Estimates for ideal, clean interfaces

Task: estimate the surrogate r2SCAN+rVV10 result for orthorhombic PdF4 (100) on rhombohedral LiRhO2 (10-14).
Answer: work of separation 3 J/m²

Task: estimate the surrogate r2SCAN+rVV10 result for cubic TiN (100) on CsCl-type TiRe (110).
Answer: work of separation 3.02 J/m²

Q: What does surrogate r2SCAN+rVV10 give for Cmmm Ta5B6(010) on P-62m Pd2Ge(10-10)?
A: The work of separation is 3.97 J/m².

Q: What does surrogate r2SCAN+rVV10 give for Cmcm CrB(010) on P4/mmm CoPt(001)?
A: The work of separation is 5.56 J/m².

Task: estimate the surrogate r2SCAN+rVV10 result for monoclinic NbSb2 (20-1) on cubic MgAg (100).
Answer: work of separation 1.7 J/m²

Task: estimate the surrogate r2SCAN+rVV10 result for ilmenite-type CaSnO3 (0001) on orthorhombic OsAs2 (010).
Answer: work of separation 0.46 J/m²

Task: estimate the surrogate r2SCAN+rVV10 result for P63/mmc WB2(0001) on P4/mbm Ta3B2(111).
Answer: work of separation 5.66 J/m²

Q: What does surrogate r2SCAN+rVV10 give for La (001) on a Ni2B (101) (CuAl2 type) substrate (remark: this method has passed no lab check, and failed one on pairs that react)?
A: The work of separation is 3.46 J/m².

Q: What does surrogate r2SCAN+rVV10 give for Pm-3m Cu3Au(110) on P6/mmm TaB2(10-11)?
A: The work of separation is 2.75 J/m².

Q: What does surrogate r2SCAN+rVV10 give for trigonal La2O2S (0001) on cubic AlP (110)?
A: The work of separation is 1.39 J/m².

Task: estimate the surrogate r2SCAN+rVV10 result for cubic LuRh2 (111) on cubic SrMg (111).
Answer: work of separation 2.76 J/m²

Q: What does surrogate r2SCAN+rVV10 give for TiAl3-type NbGa3 (101) on rhombohedral Sb (0001)?
A: The work of separation is 1.12 J/m².

Task: estimate the surrogate r2SCAN+rVV10 result for P63/mmc La(0001) on I4/mmm MoSi2(110).
Answer: work of separation 2.85 J/m²

Task: estimate the surrogate r2SCAN+rVV10 result for CsCl-type HoMg (110) on cubic V3Ge (110).
Answer: work of separation 3.1 J/m²

Q: What does surrogate r2SCAN+rVV10 give for cubic ZrO2 (111) on hexagonal InN (11-20)?
A: The work of separation is 1.14 J/m².

Q: What does surrogate r2SCAN+rVV10 give for MAX-phase Zr2InN (0001) on tetragonal Sr2TiO4 (110) (remark: this method failed a lab check: work of separation)?
A: The work of separation is 1.82 J/m².

Q: What does surrogate r2SCAN+rVV10 give for tetragonal Ta5Si3 (101) on orthorhombic SnWO4 (010) (remark: this method failed a lab check: work of separation)?
A: The work of separation is 2.21 J/m².

Q: What does surrogate r2SCAN+rVV10 give for tetragonal CuAu (101) on orthorhombic BaI2 (001) (remark: this method failed a lab check: work of separation)?
A: The work of separation is 0.68 J/m².

Q: What does surrogate r2SCAN+rVV10 give for P63/mmc Co(0001) on I-42d MgGeP2(110) (remark: this method failed a lab check: work of separation)?
A: The work of separation is 2.52 J/m².

Q: What does surrogate r2SCAN+rVV10 give for cubic K2SnCl6 (111) on cubic Tl2PtCl6 (111)?
A: The work of separation is 0.33 J/m².

Task: estimate the surrogate r2SCAN+rVV10 result for hexagonal NbAu2 (10-11) on cubic Na2Se (110) (remark: this method failed a lab check: work of separation).
Answer: work of separation 1.19 J/m²

Task: estimate the surrogate r2SCAN+rVV10 result for orthorhombic BaPd (010) on 3C-Ag (100).
Answer: work of separation 1.17 J/m²

Task: estimate the surrogate r2SCAN+rVV10 result for cubic LuMg (100) on tetragonal AgLaOS (001) (remark: this method failed a lab check: work of separation).
Answer: work of separation 3.13 J/m²

Q: What does surrogate r2SCAN+rVV10 give for Pm-3m RuAl(100) on Pm-3m TaIr3(111)?
A: The work of separation is 5.26 J/m².

Task: estimate the surrogate r2SCAN+rVV10 result for I4/mmm Bi2O2Te(103) on P63/mmc LaSeF(10-10).
Answer: work of separation 0.45 J/m²

Q: What does surrogate r2SCAN+rVV10 give for cubic TiRu (110) on monoclinic Nb6C5 (11-1)?
A: The work of separation is 4.01 J/m².

Q: What does surrogate r2SCAN+rVV10 give for Al (111) on a Mo2C (110) (ζ-Fe2N type) substrate (remark: this method has passed no lab check, and failed one on pairs that react)?
A: The work of separation is 3.78 J/m².

Q: What does surrogate r2SCAN+rVV10 give for TiN (001) on a ScN (001) (rock salt type) substrate (remark: this method failed its lab check)?
A: The work of separation is 0.86 J/m².

Q: What does surrogate r2SCAN+rVV10 give for cubic Ag2O (110) on cubic BaO (100)?
A: The work of separation is 1.26 J/m².

Task: estimate the surrogate r2SCAN+rVV10 result for tetragonal CuInSe2 (103) on tetragonal AgAlSe2 (103).
Answer: work of separation 1.19 J/m²

Q: What does surrogate r2SCAN+rVV10 give for Fd-3m HfMo2(110) on P4/mmm MnAl(201)?
A: The work of separation is 4.38 J/m².

Q: What does surrogate r2SCAN+rVV10 give for hexagonal Ru (10-10) on trigonal CaCd2As2 (10-11) (remark: this method failed a lab check: work of separation)?
A: The work of separation is 2.25 J/m².